Machine-learning estimates for real and hypothetical materials (not first-principles results):

We ran ML-r2SCAN+rVV10 on amorphous Si0.87Zr0.07B0.06O0.79N0.79 (remark: a learned potential made the glass) and found that its per-atom formation energy is -1.94 eV atom⁻¹.
We ran ML-r2SCAN+rVV10 on amorphous La2O3–ZrO2–HfO2 (35.1 mol% La2O3, 41.9 mol% ZrO2, 23 mol% HfO2) (remark: a learned potential made the glass) and found that its per-atom formation energy is -3.75 eV atom⁻¹.
When amorphous Mo50Hf27Si23 oxide is calculated with ML-r2SCAN+rVV10 (remark: a learned potential made the glass), the per-atom formation energy is -2.79 eV atom⁻¹.
We ran ML-r2SCAN meta-GGA on amorphous Fe68Ta20Cu12 (at.%) (remark: a learned potential made the glass) and found that its per-atom formation energy is 0.16 eV atom⁻¹.
When amorphous Fe15B5Se80 is calculated with ML-r2SCAN+rVV10 (remark: a learned potential made the glass), the per-atom formation energy is -0.14 eV atom⁻¹.
We ran ML-r2SCAN+rVV10 on amorphous ZnO-In2O3-SnO2 (molar ratio 76:11.7:12.3) (remark: a learned potential made the glass) and found that its per-atom formation energy is -1.63 eV atom⁻¹.
We ran ML-r2SCAN+rVV10 on amorphous B49Te25Hf26 oxide (remark: a learned potential made the glass) and found that its per-atom formation energy is -2.47 eV atom⁻¹.
When amorphous Si68Fe32 oxynitride with 11% N is calculated with ML-r2SCAN+rVV10 (remark: a learned potential made the glass), the per-atom formation energy is -2.51 eV atom⁻¹.
We ran ML-r2SCAN+rVV10 on amorphous Y93Al7 oxide (remark: a learned potential made the glass) and found that its per-atom formation energy is -3.76 eV atom⁻¹.
We ran ML-r2SCAN+rVV10 on amorphous HfO2–TiO2–SiO2 (79 mol% HfO2, 15 mol% TiO2, 6 mol% SiO2) (remark: a learned potential made the glass) and found that its per-atom formation energy is -3.63 eV atom⁻¹.
When amorphous In42Zn31Mo27 oxide is calculated with ML-r2SCAN+rVV10 (remark: a learned potential made the glass), the per-atom formation energy is -1.92 eV atom⁻¹.
We ran ML-r2SCAN+rVV10 on amorphous ZnO–WO3–SiO2 (75 mol% ZnO, 15 mol% WO3, 10 mol% SiO2) (remark: a learned potential made the glass) and found that its per-atom formation energy is -1.92 eV atom⁻¹.
We ran ML-r2SCAN+rVV10 on amorphous ZnO–GeO2–Ga2O3 (69.1 mol% ZnO, 26.2 mol% GeO2, 4.7 mol% Ga2O3) (remark: a learned potential made the glass) and found that its per-atom formation energy is -1.67 eV atom⁻¹.
When amorphous HfO2–SiO2–Al2O3 (60.7 mol% HfO2, 27 mol% SiO2, 12.4 mol% Al2O3) is calculated with ML-r2SCAN+rVV10 (remark: a learned potential made the glass), the per-atom formation energy is -3.42 eV atom⁻¹.
When amorphous HfO2–Sc2O3–Ta2O5 (57.1 mol% HfO2, 26.4 mol% Sc2O3, 16.4 mol% Ta2O5) is calculated with ML-r2SCAN+rVV10 (remark: a learned potential made the glass), the per-atom formation energy is -3.59 eV atom⁻¹.
We ran ML-r2SCAN+rVV10 on amorphous ZrO2–Nb2O5–TeO2–GeO2 (71.9 mol% ZrO2, 12.4 mol% Nb2O5, 11.2 mol% TeO2, 4.5 mol% GeO2) (remark: a learned potential made the glass) and found that its per-atom formation energy is -3.14 eV atom⁻¹.
When amorphous B2O3–SiO2–SnO2 (26.6 mol% B2O3, 43 mol% SiO2, 30.4 mol% SnO2) is calculated with ML-r2SCAN+rVV10 (remark: a learned potential made the glass), the per-atom formation energy is -2.43 eV atom⁻¹.
When amorphous Ta2O5–La2O3–SiO2–TiO2 (50 mol% Ta2O5, 16.7 mol% La2O3, 18.3 mol% SiO2, 15 mol% TiO2) is calculated with ML-r2SCAN+rVV10 (remark: a learned potential made the glass), the per-atom formation energy is -3.21 eV atom⁻¹.
We ran ML-r2SCAN+rVV10 on amorphous ZrO2–SiO2–Nb2O5 (58.8 mol% ZrO2, 38.1 mol% SiO2, 3.1 mol% Nb2O5) (remark: a learned potential made the glass) and found that its per-atom formation energy is -3.32 eV atom⁻¹.
We ran ML-r2SCAN+rVV10 on amorphous Ge84Si8Ta8 oxide (remark: a learned potential made the glass) and found that its per-atom formation energy is -1.93 eV atom⁻¹.
We ran ML-r2SCAN+rVV10 on amorphous In42Sn36Y22 oxide (remark: a learned potential made the glass) and found that its per-atom formation energy is -2.20 eV atom⁻¹.
We ran ML-r2SCAN+rVV10 on amorphous Hf36As35Te25S4 (at.%) (remark: a learned potential made the glass) and found that its per-atom formation energy is -0.74 eV atom⁻¹.
We ran ML-r2SCAN meta-GGA on amorphous Zr6Si73B21 (at.%) (remark: a learned potential made the glass) and found that its per-atom formation energy is 0.21 eV atom⁻¹.
When amorphous Al0.74Si0.26O0.78N0.57 is calculated with ML-r2SCAN+rVV10 (remark: a learned potential made the glass), the per-atom formation energy is -2.30 eV atom⁻¹.
When amorphous In2O3–ZnO–SnO2–ZrO2 (23.5 mol% In2O3, 30.9 mol% ZnO, 25.9 mol% SnO2, 19.8 mol% ZrO2) is calculated with ML-r2SCAN+rVV10 (remark: a learned potential made the glass), the per-atom formation energy is -2.07 eV atom⁻¹.
When amorphous Co62Au34Ta4 (at.%) is calculated with ML-r2SCAN meta-GGA (remark: a learned potential made the glass), the per-atom formation energy is 0.12 eV atom⁻¹.
When amorphous Zr64P21Te15 (at.%) is calculated with ML-r2SCAN meta-GGA (remark: a learned potential made the glass), the per-atom formation energy is -0.85 eV atom⁻¹.
When amorphous Bi26Zn18Se56 (at.%) is calculated with ML-r2SCAN+rVV10 (remark: a learned potential made the glass), the per-atom formation energy is -0.38 eV atom⁻¹.
When amorphous Fe60C20B20 is calculated with ML-r2SCAN meta-GGA (remark: a learned potential made the glass), the per-atom formation energy is 0.18 eV atom⁻¹.
When amorphous SnO2–In2O3–HfO2–WO3 (77 mol% SnO2, 7 mol% In2O3, 8.6 mol% HfO2, 7.5 mol% WO3) is calculated with ML-r2SCAN+rVV10 (remark: a learned potential made the glass), the per-atom formation energy is -1.94 eV atom⁻¹.
When amorphous Ta66Fe34 oxide is calculated with ML-r2SCAN+rVV10 (remark: a learned potential made the glass), the per-atom formation energy is -2.81 eV atom⁻¹.
When amorphous Y2O3–BaO–ZnO–La2O3 (41.3 mol% Y2O3, 36.2 mol% BaO, 18.8 mol% ZnO, 3.6 mol% La2O3) is calculated with ML-r2SCAN+rVV10 (remark: a learned potential made the glass), the per-atom formation energy is -3.35 eV atom⁻¹.